Estimates for ideal, clean interfaces

ML-predicted r2SCAN+rVV10 predicts that V6Si5(010)/MoSi2(001) has a work of separation of 3.32 J m⁻².
ML-predicted r2SCAN+rVV10 predicts that AlSb(110)/Ba2PbO4(001) has a work of separation of 1.28 J m⁻².
ML-predicted r2SCAN+rVV10 gives Sm(0001)/Ti2AlN(0001) a work of separation of 3.2 J m⁻².
ML-predicted r2SCAN+rVV10 gives I4/mmm ZrAl3(001) on F-43m CdSe(100) (remark: this method failed a lab check: work of separation) a work of separation of 1.34 J m⁻².
ML-predicted r2SCAN+rVV10 predicts that Ti5Si4(100)/Co2MnGa(111) has a work of separation of 4.7 J m⁻².
ML-predicted r2SCAN+rVV10 gives BaAg2(112)/V2B3(111) a work of separation of 2.07 J m⁻².
ML-predicted r2SCAN+rVV10 predicts that Hf2Si(001)/PrCd(111) has a work of separation of 2.58 J m⁻².
ML-predicted r2SCAN+rVV10 gives P63/mcm Nb5N6(0001) on P63/mmc Ru(0001) a work of separation of 2.45 J m⁻².
ML-predicted r2SCAN+rVV10 predicts that PdS(110)/MgH2(110) has a work of separation of 1.15 J m⁻².
ML-predicted r2SCAN+rVV10 gives Ta(110)/SrCaSi(100) (remark: this method failed a lab check: work of separation) a work of separation of 1.41 J m⁻².
ML-predicted r2SCAN+rVV10 gives Pt2Si(100)/ScAl3(100) a work of separation of 3.49 J m⁻².
ML-predicted r2SCAN+rVV10 predicts that Li(100)/NiTiO3(10-11) (remark: this method failed a lab check: work of separation) has a work of separation of 1.87 J m⁻².
ML-predicted r2SCAN+rVV10 gives P63/mmc RhTe(10-10) on R-3m PdCoO2(01-12) a work of separation of 0.9 J m⁻².
ML-predicted r2SCAN+rVV10 gives P-62m TaN(10-10) on Fm-3m CoSi2(110) a work of separation of 3.66 J m⁻².
ML-predicted r2SCAN+rVV10 gives Mo3Te4(01-12)/Nb5N6(10-12) a work of separation of 1.08 J m⁻².
ML-predicted r2SCAN+rVV10 gives Li(110)/Mn3Ga(001) a work of separation of 1.95 J m⁻².